Compound; Symmetry; System; Functional; Remark; Result
Bi1 Hg2 S8 Y13; C2; -; ML-r²SCAN; -; bulk modulus 78 GPa
Ta2Ni on Si(001), with segregated Ca; -; -; ML-r2SCAN with HSE06 band edges; this method failed a lab check; electron barrier 0.3 eV
Ir1 La4 Te3(010); P2/c; -; ML-r2SCAN+rVV10; -; surface energy 0.7 J/m²
BaSrOS; R3m; at 300 K; ML-r2SCAN+rVV10; -; isotopically pure lattice thermal conductivity 4 W/(m K)
MnFe15P64; C2; -; ML-r²SCAN; -; electronic permittivity 18
Gd6 O12 Te1; R3̄; -; ML-HSE; -; electronic permittivity 3.8
CuInAl2Se4; I422; -; ML-r2SCAN+rVV10; -; formation energy -0.7 eV per atom
R-3m PtCoO2(01-12) on I4/mcm Ba3SiO5(112); -; -; ML-r2SCAN+rVV10 with HSE06 band edges; this method failed a lab check; electron barrier 4.3 eV
C₁₅H₁₀Hg₂O₂; P1̄; -; ML-r2SCAN+rVV10; -; hole mass 4 m_e
MgZnGe2As3P; P1; (100) surface, from the bulk band edges; ML-r²SCAN; -; ionization energy 5.2 eV
Ag1 Bi1 Se4 Sn2(110); P2/m; -; ML-r2SCAN+rVV10; -; surface energy 0.4 J/m²
Tm2CdO2Cl4; P-4m2; C on O's site; ML-HSE; "further charges may be stable; 4f levels left out"; transition level above valence band (0/-1) 3.3 eV
La2IrAl; P4/mmm; -; ML-r²SCAN; -; formation energy -0.5 eV per atom
β-Al1.5Ga0.5O3/β-Al1.25In0.25Ga0.5O3 on β-Al0.5Ga1.5O3(−201); -; -; an ML model of a dielectric-dependent hybrid with spin–orbit coupling; this method failed a lab check; hole barrier from the first layer into the second -0.3 eV
Na1 O6 Ta1 Te1; P3̄1c; -; ML-HSE; -; estimated band gap 4.2 eV
Cu5 N3 Sc2(100); Cmc2₁; -; ML-r²SCAN; -; work function 4.1 eV
4H-SiC covered by a-Ho₀.₆P₀.₄O₁.₉; -; -; ML-r2SCAN with hybrid band edges; "a learned potential made the glass; this method failed a lab check; 4f levels left out"; electron barrier 2.1 eV
Hf; P63/mmc; dilute Au solute; ML-r²SCAN; -; heat of solution from its element -0.5 eV
AlAs₁₋ₓSbₓ (x = 0.625)/InₓAl₁₋ₓAs (x = 0.0625), pseudomorphic on InP(001); -; -; ML-HSE06 with spin–orbit coupling; this method failed a lab check; electron barrier from the first layer into the second -0.3 eV
Cu1 Ge1 S7 Y3; P6₃; Ga_Ge center; ML-r2SCAN with HSE06 band edges; further charges may be stable; transition level above valence band (0/-1) 0.3 eV
amorphous Si66Cu34 oxynitride with 48% N; -; -; ML-r2SCAN+rVV10; a learned potential made the glass; density 3.4 g/cm³
Cl1 H2 O4 Pb1 Tm1; P2₁/c; -; ML-r²SCAN; -; static dielectric constant 20
Ni4 Sb12 Sr1(310); Im3̄; -; ML-r²SCAN; -; work function 4.3 eV
NiTe₂(0001)/CuInS₂(101) stack; -; -; ML-r2SCAN+rVV10; this method failed a lab check; work of separation 0.4 J/m²